Compound  Space group  Case  Method  Remark  Result
InBiSe3  #19  (100) slab  ML-DFT-r2SCAN  -  specific surface energy 0.2 J/m²
TiN(110)/1L-GaS contact  -  -  ML-r²SCAN+rVV10  -  unrelaxed work of separation W_sep 1.9 J/m²
Ca2Pt3O8  C2/m  -  ML-DFT-HSE06  -  optical dielectric constant 4.8
LaRe2O2  I4/mmm  (105) surface  ML-DFT-r2SCAN  -  work function φ 3.2 eV
RbCsO  #139  -  ML-DFT-r2SCAN  -  static dielectric constant κ 12
Ba2Pb2As2O  #166  (0001) slab  ML-DFT-r2SCAN  -  specific surface energy 0.3 J/m²
GaAs0.5Sb0.5/GaAs0.8125Sb0.1875 on GaAs(001)  -  -  ML-HSE06+SOC  this method failed a lab check  barrier height for electrons going from GaAs0.5Sb0.5 to GaAs0.8125Sb0.1875 -0.2 eV
AcScNpO6  #163  -  ML-DFT-HSE06  -  optical dielectric constant 3.9
Ni3Si on Ga2AsP(001)  -  -  ML-r²SCAN with HSE06 band edges  this method failed a lab check  Schottky barrier Φ_n 1.1 eV
Ti9Tl2SnGePb2  P-1  -  ML-DFT-HSE06  -  predicted energy gap 0.0 eV
a-Co60Fe23B9Ta8  -  -  ML-DFT-r2SCAN  a learned potential made the glass  ΔE_f 0.0 eV atom⁻¹
KInF6  P-1  neutral K vacancy, K-rich  ML-DFT-r2SCAN  -  E_f 8.9 eV